Surrogate-model predictions

R-3m BaSiF6(11-20) on Pnma CaH2(001)
functional: ML-estimated r²SCAN+rVV10
separation work: 0.46 J/m^2

BaMoO₃ (110)/SrHBr (001) interface
functional: ML-estimated r²SCAN+rVV10
remark: this method failed a lab check: work of separation
separation work: 0.79 J/m^2

Cmcm ZrSi2(010) on P4/mmm TiAl(001)
functional: ML-estimated r²SCAN+rVV10
separation work: 5.15 J/m^2

Os (0001)/WSi₂ (001) interface
functional: ML-estimated r²SCAN+rVV10
remark: this method has passed no lab check, and failed one on pairs that react
ideal work of separation (W_sep): 4.66 J/m^2

VIr₃ (111)/KO (111) interface
functional: ML-estimated r²SCAN+rVV10
remark: this method failed a lab check: work of separation
separation work: 0.66 J/m^2

I4/mcm BaTe2(100) on Fd-3m C(111)
functional: ML-estimated r²SCAN+rVV10
separation work: 1.73 J/m^2

P63/mmc VP(10-10) on R-3m RbTbSe2(10-14)
functional: ML-estimated r²SCAN+rVV10
remark: this method failed a lab check: work of separation
separation work: 0.44 J/m^2

Au (100)/Pd₅B₂ (201) interface
functional: ML-estimated r²SCAN+rVV10
separation work: 2.86 J/m^2

Ti₃O (10-10)/Ta₂GaC (0001) interface
functional: ML-estimated r²SCAN+rVV10
separation work: 4.18 J/m^2

Al (111)/CaMoO₄ (001) interface
functional: ML-estimated r²SCAN+rVV10
remark: this method failed a lab check: a work of adhesion's change between two substrates
ideal work of separation (W_sep): 0.8 J/m^2

NaBr (110)/CdTe (110) interface
functional: ML-estimated r²SCAN+rVV10
separation work: 0.2 J/m^2

Ir₄Si₅ (100)/δ-NbN (100) interface
functional: ML-estimated r²SCAN+rVV10
separation work: 2.2 J/m^2

HfRu (110)/Ta₃AlC₂ (0001) interface
functional: ML-estimated r²SCAN+rVV10
separation work: 4.7 J/m^2

IrSi (101)/Ir₂Si (010) interface
functional: ML-estimated r²SCAN+rVV10
separation work: 3.92 J/m^2

WC (11-20)/tetragonal MoO₂ (100) interface
functional: ML-estimated r²SCAN+rVV10
separation work: 3.93 J/m^2

Cu₂SnTe₃ (010)/Ta₆S (100) interface
functional: ML-estimated r²SCAN+rVV10
separation work: 2.12 J/m^2

Pt₃Ge₂ (001)/Cs₂O (0001) interface
functional: ML-estimated r²SCAN+rVV10
remark: this method failed a lab check: work of separation
separation work: 0.53 J/m^2

Na (110)/β-gallia-structured Ga₂O₃ (010) interface
functional: ML-estimated r²SCAN+rVV10
remark: this method failed a lab check: a work of adhesion's change between two substrates
ideal work of separation (W_sep): 1.93 J/m^2

PdTe₂ (0001)/CaMg₂N₂ (0001) interface
functional: ML-estimated r²SCAN+rVV10
remark: this method failed a lab check: work of separation
separation work: 0.78 J/m^2

NdGa₂ (0001)/BaNb₄O₆ (001) interface
functional: ML-estimated r²SCAN+rVV10
separation work: 2.16 J/m^2

MgB₂ (0001)/SrRuO₃ (100) interface
functional: ML-estimated r²SCAN+rVV10
separation work: 3.19 J/m^2

Y₃Ge₄ (001)/SrTiO₃ (110) interface
functional: ML-estimated r²SCAN+rVV10
remark: this method failed a lab check: work of separation
separation work: 1.99 J/m^2

Ti (10-10)/Nb₂C (100) interface
functional: ML-estimated r²SCAN+rVV10
separation work: 4.74 J/m^2

ZnV₂O₆ (001)/SnS₂ (0001) interface
functional: ML-estimated r²SCAN+rVV10
separation work: 0.25 J/m^2

P4/nmm ZrSiSe(001) on P-1 HfZrO4(001) [baddeleyite (001)]
functional: ML-estimated r²SCAN+rVV10
remark: this method failed a lab check: work of separation
separation work: 1.29 J/m^2

Nb₃Se₄ (11-20)/CaH₂ (001) interface
functional: ML-estimated r²SCAN+rVV10
remark: this method failed a lab check: work of separation
separation work: 0.62 J/m^2

Gd₂BiO₂ (101)/BaTiF₆ (01-12) interface
functional: ML-estimated r²SCAN+rVV10
remark: this method failed a lab check: work of separation
separation work: 1.27 J/m^2

PbSe (100)/NaCl (100) interface
functional: ML-estimated r²SCAN+rVV10
separation work: 0.26 J/m^2

Sc₃InN (111)/DyH₂ (111) interface
functional: ML-estimated r²SCAN+rVV10
separation work: 2.04 J/m^2

Ru (10-11)/SrZnF₄ (101) interface
functional: ML-estimated r²SCAN+rVV10
remark: this method failed a lab check: work of separation
separation work: 1.12 J/m^2

PtSn (10-10)/LaP (100) interface
functional: ML-estimated r²SCAN+rVV10
remark: this method failed a lab check: work of separation
separation work: 1.4 J/m^2

Sc₅Si₃ (0001)/MnTe (10-10) interface
functional: ML-estimated r²SCAN+rVV10
remark: this method failed a lab check: work of separation
separation work: 1.7 J/m^2